Estimated by a model fitted to DFT

Calculations on a Mo<sub>2</sub>B(001)/NdScO<sub>3</sub>(001) junction with ML-estimated r²SCAN+rVV10 (remark: this method failed a lab check: work of separation) yield an interface separation energy of 2.3 J/m^2.
Calculations on a Cu<sub>2</sub>CdSiS<sub>4</sub>(110)/LuPO<sub>4</sub>(110) junction with ML-estimated r²SCAN+rVV10 yield an interface separation energy of 0.56 J/m^2.
Calculations on I4/mmm TaNi2(110) on P-3c1 Mg4Nb2O9(0001) with ML-estimated r²SCAN+rVV10 (remark: this method failed a lab check: work of separation) yield an interface separation energy of 1.13 J/m^2.
With ML-estimated r²SCAN+rVV10, we obtain for P63/mmc VP(10-10) on I41/a CaZnF4(101) (remark: this method failed a lab check: work of separation) an interface separation energy of 1.03 J/m^2.
With ML-estimated r²SCAN+rVV10, we obtain for the Pd<sub>2</sub>Si(0001) (Fe2P structure)/CuPd(110) interface (remark: this method has passed no lab check, and failed one on pairs that react) a work of interfacial separation per unit area of 3.08 J/m^2.
Calculations on a Zr<sub>3</sub>Te(110)/Ti(10-11) junction with ML-estimated r²SCAN+rVV10 yield an interface separation energy of 3.82 J/m^2.
With ML-estimated r²SCAN+rVV10, we obtain for P21/c MoO2(100) on P-6m2 MoP(0001) an interface separation energy of 3.12 J/m^2.
Calculations on the TiO<sub>2</sub>(110) (brookite structure)/CoAl(110) interface with ML-estimated r²SCAN+rVV10 (remark: this method failed a lab check: a work of adhesion's change between two substrates) yield a work of interfacial separation per unit area of 1.05 J/m^2.
Calculations on a Cu<sub>2</sub>SnTe<sub>3</sub>(010)/Ti<sub>5</sub>Se<sub>4</sub>(100) junction with ML-estimated r²SCAN+rVV10 yield an interface separation energy of 0.92 J/m^2.
With ML-estimated r²SCAN+rVV10, we obtain for the CaZrO<sub>3</sub>(001) (orthorhombic perovskite structure)/Ni(001) interface (remark: this method failed a lab check: a work of adhesion's change between two substrates) a work of interfacial separation per unit area of 1.68 J/m^2.
Calculations on a V<sub>3</sub>B<sub>4</sub>(001)/YNiSb(110) junction with ML-estimated r²SCAN+rVV10 (remark: this method failed a lab check: work of separation) yield an interface separation energy of 2.89 J/m^2.
Calculations on a Nb<sub>3</sub>Se<sub>4</sub>(10-10)/WC(10-10) junction with ML-estimated r²SCAN+rVV10 yield an interface separation energy of 2.02 J/m^2.